Surrogate-model predictions

We ran estimated r²SCAN+rVV10 on HgIn(01-12) grown on Sr₂Nb₅O₉(001) and found that its ideal work of separation is 1 J m⁻².
When Cu(100) grown on Hf₂N₂S(0001) is calculated with estimated r²SCAN+rVV10 (remark: this method failed a lab check: work of separation), the ideal work of separation is 1.79 J m⁻².
We ran estimated r²SCAN+rVV10 on K(110) on GeO2(101) (rutile structure) (remark: this method failed a lab check: a work of adhesion's change between two substrates) and found that its ideal work of separation is 1.26 J m⁻².
When Y(0001) on NaTaO3(010) (orthorhombic perovskite structure) is calculated with estimated r²SCAN+rVV10 (remark: this method failed a lab check: a work of adhesion's change between two substrates), the ideal work of separation is 1.25 J m⁻².
We ran estimated r²SCAN+rVV10 on Cu₂SiS₃(010) grown on SrS(100) and found that its ideal work of separation is 0.48 J m⁻².
When Pm-3m HfRu(100) on P42/mnm IrO2(100) is calculated with estimated r²SCAN+rVV10, the ideal work of separation is 5.83 J m⁻².
We ran estimated r²SCAN+rVV10 on As(0001) grown on CaF₂(111) (remark: this method failed a lab check: work of separation) and found that its ideal work of separation is 0.35 J m⁻².
We ran estimated r²SCAN+rVV10 on Pna21 ZnCl2(100) on I4/mmm Cs2HgO2(001) and found that its ideal work of separation is 0.29 J m⁻².
We ran estimated r²SCAN+rVV10 on NbSe₂(0001) grown on AgInTe₂(110) (remark: this method failed a lab check: work of separation) and found that its ideal work of separation is 0.27 J m⁻².
When P63/mmc Ti(0001) on I4/mcm Ta2Ni(110) is calculated with estimated r²SCAN+rVV10, the ideal work of separation is 5.51 J m⁻².
When WSe₂(0001) grown on K₃P(0001) is calculated with estimated r²SCAN+rVV10, the ideal work of separation is 0.37 J m⁻².
When ScAl₃(110) grown on Pd₃Sn(100) is calculated with estimated r²SCAN+rVV10, the ideal work of separation is 3.85 J m⁻².
We ran estimated r²SCAN+rVV10 on Pm-3n Nb3Pt(110) on Pm-3m MgPd(110) and found that its ideal work of separation is 3.16 J m⁻².
When YScO₃(001) grown on LaCrO₃(100) is calculated with estimated r²SCAN+rVV10, the ideal work of separation is 3.27 J m⁻².
When Ru(10-11) grown on SnSe(100) [Pnma] is calculated with estimated r²SCAN+rVV10 (remark: this method failed a lab check: work of separation), the ideal work of separation is 1.97 J m⁻².
When Pm-3m Ba3SnO(110) on P-3m1 SnS2(0001) is calculated with estimated r²SCAN+rVV10 (remark: this method failed a lab check: work of separation), the ideal work of separation is 0.99 J m⁻².
We ran estimated r²SCAN+rVV10 on LaSb(100) grown on TiW(110) [bcc (110)] and found that its ideal work of separation is 2.09 J m⁻².
When Au(001) on PbWO4(101) (scheelite structure) is calculated with estimated r²SCAN+rVV10 (remark: this method failed a lab check: a work of adhesion's change between two substrates), the ideal work of separation is 0.54 J m⁻².
We ran estimated r²SCAN+rVV10 on Y₂C₃(100) grown on tetragonal BaTiO₃(100) (remark: this method failed a lab check: work of separation) and found that its ideal work of separation is 2.44 J m⁻².
When F-43m BeS(111)A on P63/mmc WSe2(0001) is calculated with estimated r²SCAN+rVV10, the ideal work of separation is 0.45 J m⁻².
We ran estimated r²SCAN+rVV10 on Pnma BaSi2O5(100) on Fm-3m NaCl(100) and found that its ideal work of separation is 0.27 J m⁻².
We ran estimated r²SCAN+rVV10 on HoHg(110) grown on MgSc₂S₄(110) (remark: this method failed a lab check: work of separation) and found that its ideal work of separation is 1.59 J m⁻².
When Cr(111) grown on CoF₂(101) is calculated with estimated r²SCAN+rVV10 (remark: this method failed a lab check: work of separation), the ideal work of separation is 1.62 J m⁻².
When Pt(111)/orthorhombic perovskite-structured NaTaO₃(010) is calculated with estimated r²SCAN+rVV10 (remark: this method failed a lab check: a work of adhesion's change between two substrates), the ideal work of separation is 0.87 J m⁻².